Estimates, from a fitted model

# ML-estimated melting point T_m [kelvins]; ML-estimated thermal conductivity κ [W/(m K)]; ML-estimated shear modulus [GPa]; ML-estimated volume per atom [Å³]
P2_1/c C2Ni2O4: 1100 6.8 36.0 11.4
C2/m Ba2Mg(GaO3)2: 1800 2.5 47.0 14.7
Si2Au: 1100 16 48.5 17.7
Er26Ru8Al9: 1300 1.2 35.4 23
PO: 590 7.7 11.4 16.6
Ba8Na3Ge2As9: 1400 0.9 19.8 31
PtBr2: 680 3.8 8.7 27
Sr6Mn5O16: 1900 2.7 73 12.0
K8PbO6: 1100 1.8 18.8 19.7
KAl3: 950 13 22.3 25
Ga0.8B0.2N: 1900 16 128 10.4
Cs2Dy3Sb6As3: 1300 3.6 20.3 31
TaCo2Sn: 1700 18 78 14.4
SnP2: 930 15 34.2 21
RuC: 2100 73 162 9.8
Er26Os8In9: 1500 1.7 38.6 25
CsKCaH3F7: 610 0.9 10.9 14.6
Co2Rh3: 1700 90 112 12.9
LiCuBr3: 620 1.0 7.5 24
K9Zn2Rh3I4Cl18: 700 0.57 8.7 29
Cs2Pr7: 930 4.4 7.3 48
NiAu4: 1200 100 36.7 15.7
K3PrI6: 850 0.54 5.6 45
Ca17Al3Si3Ge2N21: 1800 2.8 58 14.0